Surrogate-model predictions

| formula | method | remark | result |
|---|---|---|---|
| film of MnO₂ (110) [P4₂/mnm] on TiO₂ (110) [P4₂/mnm] | estimated r2SCAN+rVV10 | - | ideal work of separation (W_sep) 2.57 J m⁻² |
| Os(0001) on HfSi(210) (FeB structure) | estimated r2SCAN+rVV10 | this method has passed no lab check, and failed one on pairs that react | separation work 4.63 J m⁻² |
| film of LaGa₂ (0001) [P6/mmm] on GaP (110) [F-43m] | estimated r2SCAN+rVV10 | this method failed a lab check: work of separation | ideal work of separation (W_sep) 1.93 J m⁻² |
| film of CuAu (001) [P4/mmm] on LaB₆ (111) [Pm-3m] | estimated r2SCAN+rVV10 | - | ideal work of separation (W_sep) 2.43 J m⁻² |
| film of YB₁₂ (100) [Fm-3m] on Ta₃N₅ (110) [Cmcm] | estimated r2SCAN+rVV10 | this method failed a lab check: work of separation | ideal work of separation (W_sep) 2.19 J m⁻² |
| film of PdCu₃ (111) [Pm-3m] on Ir (111) [Fm-3m] | estimated r2SCAN+rVV10 | - | ideal work of separation (W_sep) 4.55 J m⁻² |
| film of Pd (110) [Fm-3m] on AlP (100) [F-43m] | estimated r2SCAN+rVV10 | this method failed a lab check: work of separation | ideal work of separation (W_sep) 3.57 J m⁻² |
| film of Ir₂Si (010) [Pnma] on ZrPtGe (100) [Pnma] | estimated r2SCAN+rVV10 | - | ideal work of separation (W_sep) 4.39 J m⁻² |
| TaC (110)/Sb (0001) interface | estimated r2SCAN+rVV10 | this method has passed no lab check, and failed one on pairs that react | separation work 1.49 J m⁻² |
| P-3m1 SrMg2As2(0001) on P63/mmc K3P(10-10) | estimated r2SCAN+rVV10 | - | ideal work of separation (W_sep) 0.5 J m⁻² |
| film of AgYTe₂ (101) [P-42₁m] on GeS (100) [Pnma] | estimated r2SCAN+rVV10 | - | ideal work of separation (W_sep) 0.34 J m⁻² |
| film of TaN (100) [Fm-3m] on OsAs₂ (101) [Pnnm] | estimated r2SCAN+rVV10 | this method failed a lab check: work of separation | ideal work of separation (W_sep) 2.95 J m⁻² |